Estimated by a model fitted to DFT

ML-HSE run on HfO2 [Pca21], W–As defect pair (W_Hf–As_O) finished: binding energy (positive if they attract) (As_O(+1) + W_Hf(+2) → As_O–W_Hf(+3)) = 0.63 eV